- junction between Al$_{0.4375}$Ga$_{0.5625}$As and In$_{0.5}$Al$_{0.5}$P, pseudomorphic on GaP(110): ML-HSE06+SOC (remark: this method failed a lab check) hole barrier from the first layer into the second 0.56 eV
- junction between Zn$_{0.4375}$Cd$_{0.5625}$Se and GaAs, pseudomorphic on GaAs(001): ML-HSE06+SOC (remark: this method failed a lab check) hole barrier from the first layer into the second -0.71 eV